{"formula": "β-In2O3–β-AlxIn1−xGaO3 (x = 0.75) heterointerface, coherently strained to (010)-oriented β-Al1.25Ga0.75O3", "xc": "an ML model of a dielectric-dependent hybrid with spin–orbit coupling", "remark": "this method failed a lab check", "hole barrier from β-In2O3 into β-Al0.75In0.25GaO3 [eV]": 0.19}
{"formula": "cubic CeO2(110)/tetragonal SnO2(110)", "xc": "ML-r²SCAN+rVV10 with HSE06 band edges", "hole barrier from CeO2 into SnO2 [eV]": 0.54}
{"formula": "Pd3Ir2Zn", "sg": "P4/mmm", "xc": "ML-r2SCAN", "intraband plasma frequency [eV]": 5.56}
{"formula": "Si0.09375Ge0.90625/Si0.53125Ge0.46875 on Al0.5Ga0.5As(110)", "xc": "ML-HSE06 with spin–orbit coupling", "remark": "this method failed a lab check", "electron barrier from Si0.09375Ge0.90625 into Si0.53125Ge0.46875 [eV]": -0.15}